monoclinic Ag2ZnGeTeS3 in Cm; ML-r²SCAN; m_h* 0.66 m0
orthorhombic Ba4MgSnHgTe7 in Pna21; ML-r2SCAN+rVV10; isotropic average of the lattice thermal conductivity tensor at 300 K without isotopic disorder (phonon Boltzmann equation, r2SCAN meta-GGA) 0.48 W/m·K
R-3m CuAlO2(01-12)/F-43m GaAs(111)B; ML-r2SCAN+rVV10 with HSE06 band edges; barrier height for holes going from CuAlO2 to GaAs -1.55 eV
rhombohedral SrHfN2 in R-3m, Tb-for-Hf substitution (Tb(Hf)); ML-HSE (remark: further charges may be stable; 4f levels left out); E(+/0) - E_VBM 0.01 eV
P21/m MoTe2(001) deposited on P63/mmc LiO(10-10); ML-r2SCAN+rVV10 with HSE06 band edges (remark: this method failed a lab check); Schottky barrier to the conduction band 3.26 eV
GaAlP2 in P-1, (2-13) surface, from the bulk band edges; ML-r²SCAN; VBM depth below vacuum 5.69 eV
monoclinic Hf4V2O13 in C2/c; ML-r²SCAN; CBM effective mass 5.5 m0
orthorhombic C7H7ClFe in Pca21; ML-r2SCAN+rVV10; m_h* 31.4 m0
monoclinic AgMnAs2O7 in P21/c, Vac(As) migration, ion charge: 2, path: the easiest; ML-HSE06 on a learned potential's paths; migration energy barrier 1.56 eV
monolayer WSSe (S side down) on Al(111); ML-r2SCAN+rVV10 with HSE06 band edges (remark: this method failed a lab check); Schottky barrier to the conduction band 0.38 eV
TaN(110)/monolayer α-In2Se3 (tetrahedral In down) junction; ML-r2SCAN+rVV10 with HSE06 band edges (remark: this method failed a lab check); Schottky barrier to the conduction band 0.47 eV
a-HfO2–GeO2 (54 mol% HfO2, 46 mol% GeO2); ML-r2SCAN+rVV10 (remark: a learned potential made the glass); density 6.92 g/cm^3
2L-PdS; ML-r2SCAN+rVV10 (remark: this method failed a lab check); work of adhesion 0.496 J/m2
orthorhombic La2CuGe3 in Pnma, (100) surface plane; ML-RPBE; RPBE adsorption energy of H -0.40 eV
PbZr0.25Ti0.75O3/KTa0.5Sb0.5O3 on KTa0.5Sb0.5O3(001); an ML model of a dielectric-dependent hybrid+SOC (remark: this method failed a lab check); barrier height for electrons going from PbZr0.25Ti0.75O3 to KTa0.5Sb0.5O3 1.10 eV
Cmcm NaAlF4(010) on Fd-3m Ge(100), fit 2; ML-r2SCAN+rVV10 with HSE06 band edges; barrier height for holes going from NaAlF4 to Ge -5.53 eV